formula & symmetry & system & method & result \\
\hline
HfPdCuIn & F-43m & - & ML-r²SCAN & lowest plasmon 13.3 eV \\
Cu₂MgSnS₄ (copper magnesium tin sulfide) & I4̄2m & - & ML-r²SCAN & electron Frohlich coupling 0.207 \\
CsAuH₄ & C2/c & - & ML-r2SCAN shifted to the HSE06 gap & efficiency of an ideal solar cell 0.5 μm thick by direct absorption 0.0 % \\
Pd₂Au₂Ga₃ & C2/m & - & ML-r²SCAN & highest plasma frequency 6.65 eV \\
AgPF₆ (silver hexafluorophosphate) & R3̄ & - & ML-r2SCAN shifted to the HSE06 gap & refractive index at 589 nm (across c) 1.44 \\
ZrAl₂ (zirconium dialuminide) & Imma & - & ML-r²SCAN & interband ε2 (0.5 eV) 62 \\
C₁₁H₂₂IrNO₂ & P2₁ & - & ML-r2SCAN+rVV10 & density 2.21 g/cm³ \\
GaF₃ (gallium fluoride) & Cmcm & evaluated at temperature T = 300 K & ML-r²SCAN & lattice thermal diffusivity 2.36 mm²/s \\